Predictions of a model fitted to DFT for real and hypothetical materials (not first-principles results):

orthorhombic PbZrO3(001)/rhombohedral NdAlO3(10-14) heterostructure by ML-r2SCAN+rVV10 with HSE06 band edges (remark: 4f levels left out) -> valence band offset of PbZrO3 with respect to NdAlO3 1.02 eV
rhombohedral ScCl3(0001)/InSe(0001) (P-6m2) heterostructure by ML-r2SCAN+rVV10 with HSE06 band edges -> valence band offset of ScCl3 with respect to InSe -3.32 eV
trigonal La2O3(0001)/rhombohedral InF3(10-14) heterostructure by ML-r2SCAN+rVV10 with HSE06 band edges -> valence band offset of La2O3 with respect to InF3 3.49 eV
F-43m BP(110) on Pnma InSbS3(001) by ML-r2SCAN+rVV10 with HSE06 band edges -> valence band offset of BP with respect to InSbS3 0.96 eV
trirutile ZnSb2O6(101)/antifluorite Na2Te(110) heterostructure by ML-r2SCAN+rVV10 with HSE06 band edges -> valence band offset of ZnSb2O6 with respect to Na2Te -2.03 eV
cubic RbMnF3(110)/tetragonal SnO2(110) heterostructure by ML-r2SCAN+rVV10 with HSE06 band edges -> valence band offset of RbMnF3 with respect to SnO2 0.70 eV
rhombohedral Bi2Te2Se(0001)/tetragonal Ba2HfS4(001) heterostructure by ML-r2SCAN+rVV10 with HSE06 band edges -> valence band offset of Bi2Te2Se with respect to Ba2HfS4 -0.01 eV
ε-GaSe(0001)/cubic Cs2TeCl6(111) heterostructure by ML-r2SCAN+rVV10 with HSE06 band edges -> valence band offset of GaSe with respect to Cs2TeCl6 1.21 eV
trigonal Te(10-10)/cubic Y2O3(110) heterostructure by ML-r2SCAN+rVV10 with HSE06 band edges -> valence band offset of Te with respect to Y2O3 2.45 eV
hexagonal Na3Sb(0001)/hexagonal MgTe(10-10) heterostructure by ML-r2SCAN+rVV10 with HSE06 band edges -> valence band offset of Na3Sb with respect to MgTe 1.48 eV
I41/a CaZnF4(001) on C2/c BiVO4(010) by ML-r2SCAN+rVV10 with HSE06 band edges -> valence band offset of CaZnF4 with respect to BiVO4 -2.53 eV
columbite CaNb2O6(010)/orthorhombic Ag2SO4(011) heterostructure by ML-r2SCAN+rVV10 with HSE06 band edges -> valence band offset of CaNb2O6 with respect to Ag2SO4 -1.11 eV
4H-CdBr2(0001) [4H polytype]/rhombohedral KPrO2(10-14) heterostructure by ML-r2SCAN+rVV10 with HSE06 band edges (remark: 4f levels left out) -> valence band offset of CdBr2 with respect to KPrO2 -2.71 eV
tetragonal CuAlS2(110)/hexagonal WSe2(0001) heterostructure by ML-r2SCAN+rVV10 with HSE06 band edges -> valence band offset of CuAlS2 with respect to WSe2 -1.14 eV
cubic Xe(110)/SiC(110) (F-43m) heterostructure by ML-r2SCAN+rVV10 with HSE06 band edges -> valence band offset of Xe with respect to SiC -1.84 eV
R-3m RbLuO2(10-14) on Fm-3m SrSe(100) by ML-r2SCAN+rVV10 with HSE06 band edges -> valence band offset of RbLuO2 with respect to SrSe -0.94 eV
I4/mmm PbF4(001) on Cccm SrGa2Te4(010) by ML-r2SCAN+rVV10 with HSE06 band edges -> valence band offset of PbF4 with respect to SrGa2Te4 -3.76 eV
tetragonal CuAlS2(101)/cubic RbF(100) heterostructure by ML-r2SCAN+rVV10 with HSE06 band edges -> valence band offset of CuAlS2 with respect to RbF 2.27 eV
P63mc CdS(11-20) on F-43m ScPtSb(100) by ML-r2SCAN+rVV10 with HSE06 band edges -> valence band offset of CdS with respect to ScPtSb -2.22 eV
hexagonal Ba4Ta2O9(0001)/trirutile MgTa2O6(100) heterostructure by ML-r2SCAN+rVV10 with HSE06 band edges -> valence band offset of Ba4Ta2O9 with respect to MgTa2O6 3.45 eV
cubic RbI(100)/rhombohedral Al2O3(11-23) heterostructure, lattice match 2 by ML-r2SCAN+rVV10 with HSE06 band edges -> valence band offset of RbI with respect to Al2O3 0.99 eV
cubic Y2Ti2O7(110)/tetragonal BaTiO3(100) heterostructure by ML-r2SCAN+rVV10 with HSE06 band edges -> valence band offset of Y2Ti2O7 with respect to BaTiO3 -0.55 eV
P-3m1 Cs2PtC2(11-20) on R-3m AgScO2(0001) by ML-r2SCAN+rVV10 with HSE06 band edges -> valence band offset of Cs2PtC2 with respect to AgScO2 1.50 eV
tetragonal MnO2(110)/cubic Si(111) heterostructure by ML-r2SCAN+rVV10 with HSE06 band edges -> valence band offset of MnO2 with respect to Si -1.02 eV